A fitted model's guesses:

Crystal & Symmetry & Case & Theory & Remark & Result \\
\hline
Bi$_3$In electrode on amorphous Al$_2$O$_3$, with 2 interfacial O atoms per nm² & - & - & ML-r²SCAN & a learned potential made the glass; this method failed a lab check & effective metal work function 4.65 eV \\
TaGa & Cmcm & (010) surface & ML-r²SCAN & - & surface energy per unit area 1.81 J m⁻² \\
a-Zr–Al–Mg–O (24.9 at.% Zr, 5.8 at.% Al, 5.4 at.% Mg and 63.9 at.% O) & - & - & ML-r²SCAN & a learned potential made the glass & low-frequency dielectric constant 20.0 \\
thulium iron silicide TmFe8Si4 & #21 & - & ML-r²SCAN & - & plasma frequency 3.03 eV \\
In$_{0.375}$Ga$_{0.625}$P/Zn$_{0.8125}$Mg$_{0.1875}$S$_{0.6875}$Te$_{0.3125}$ heterojunction on a (001) In$_{0.3125}$Al$_{0.6875}$P substrate & - & - & ML-HSE06 + spin-orbit coupling & this method failed a lab check & conduction band lineup (Zn$_{0.8125}$Mg$_{0.1875}$S$_{0.6875}$Te$_{0.3125}$ measured from In$_{0.375}$Ga$_{0.625}$P) 0.01 eV \\
Ba$_2$InHP$_4$O$_{14}$ & P$\bar{1}$, no. 2 & - & ML-r²SCAN & - & m$_h$* 9.8 m_0 \\
Zn7Ga3 & C2/m & Ga and Zn on each other's sites, charge: 0 & ML-r²SCAN & - & formation energy of a close antisite pair -0.08 eV \\
SiPoO$_4$ & I4$_1$/a, no. 88 & temperature: 300 & ML-r²SCAN & - & lattice contribution to the thermal conductivity at room temperature (directional average, single isotope per element, r2SCAN + BTE) 3.8 W m-1 K-1 \\
SiO$_2$(101) [I$\bar{4}$2d] grown on Cu(110), fit 3 & - & - & ML-r2SCAN+rVV10 & this method failed a lab check & work per unit area to separate the interface into two free surfaces 1.95 J m⁻² \\
copper cerium iodide Cu2CeI6 & #148 & (0001) face & ML-r²SCAN & - & VBM depth below vacuum 6.07 eV \\
BaSi$_2$ (barium disilicide) & I4$_1$/amd, no. 141 & - & ML-r²SCAN & - & average linear thermal expansion coefficient at room temperature 16.0 ppm/°C \\
Ag2InAlO4 & P-3m1 & (10-10) surface & an ML model of the study of adsorption in HSE06+D4 (starting from r2SCAN's structures) & - & HSE06-D4 adsorption energy of CO -0.42 eV \\
YFeO$_3$ (yttrium orthoferrite) & Pcca, no. 54 & (011) face & ML-r2SCAN+U & - & surface energy per unit area 1.16 J m⁻² \\
La$_3$Y$_6$Al$_5$Cu$_5$Ag$_2$ & Cmmm, no. 65 & - & ML-r²SCAN & - & E$_{form}$ -0.36 eV atom⁻¹ \\
amorphous Si56Sr23Ta21 oxide & - & - & ML-r²SCAN & a learned potential made the glass & predicted energy gap including band tails 4.04 eV \\
monolayer SnSe2 on TiN(100) & - & - & ML-r2SCAN+rVV10 & - & ideal work of separation (unrelaxed) 1.16 J m⁻² \\